Properties predicted by machine learning:

formula & space group & case & functional & remark & result \\
\hline
GeMgO$_{4}$Pb & Pnma, No. 62 & (100) surface & ML-r²SCAN+U+rVV10 & - & ionization potential 5.35 eV \\
AlSnGeB8Pt2 & P-4m2 & - & ML-r2SCAN & - & estimated band gap 0.00 eV \\
hexagonal NbN(10-10)/tetragonal SnO$_{2}$(110) junction, coincidence cell 3 & - & - & ML-r²SCAN+rVV10 & this method failed a lab check & work of separation 1.01 J/m² \\
InY$_{6}$Zn & P4/mmm, No. 123 & - & ML-r2SCAN & - & shear modulus 30.7 GPa \\
Ba$_{2}$Bi$_{2}$Sr & P-3m1, No. 164 & - & ML-DD-RSH-CAM with spin-orbit coupling & - & estimated band gap 0.52 eV \\
amorphous SiO2/HfO2 with an oxide layer of 75% Tl and 25% Zr & - & - & ML-r2SCAN & a learned potential made the glass; this method failed a lab check; the HfO2 is largely crystalline & threshold shift -0.977 V \\
amorphous Ti15Se85 & - & - & ML-r²SCAN+rVV10 & a learned potential made the glass & Young's modulus 16.7 GPa \\
AlCo3 on amorphous Al2O3 & - & - & ML-r2SCAN & a learned potential made the glass; this method failed a lab check & effective work function 4.06 eV \\
LaScO3/LaSc0.25In0.75O3 on LaSc0.25In0.75O3(001) & - & - & an ML model of a dielectric-dependent hybrid+SOC & this method failed a lab check & electron barrier from the first layer into the second -0.55 eV \\
2L-ZrSSe & - & - & ML-r²SCAN+rVV10 & this method failed a lab check & work of separation 0.279 J/m² \\
CdFHSe & Pmn2$_{1}$, No. 31 & - & ML-r²SCAN+rVV10 & - & estimated band gap 1.48 eV \\
AsBaSbSnZn & P4$_{2}$, No. 77 & temperature: 300 & ML-r2SCAN & - & mean lattice thermal conductivity with one isotope of each element at 300 K by the Boltzmann equation in r2SCAN 0.85 W/(m K) \\
B$_{6}$O$_{18}$Sr$_{7}$Zr & R-3, No. 148 & vacancy on the boron sublattice & ML-r²SCAN with HSE06 band edges & further charges may be stable & transition level above valence band (0/-1) 2.30 eV \\
O$_{4}$Sc$_{2}$Zr & C2/m, No. 12 & - & ML-HSE06 & - & estimated band gap 0.48 eV \\
tetragonal BaHBr(001) grown on cubic AlSb(100) & - & - & ML-r²SCAN+rVV10 with HSE06 band edges & - & valence offset (film less substrate) -1.99 eV \\
Co$_{8}$Fe$_{16}$MgPt$_{7}$ & Amm2, No. 38 & - & ML-r2SCAN & - & formation energy -0.17 eV per atom \\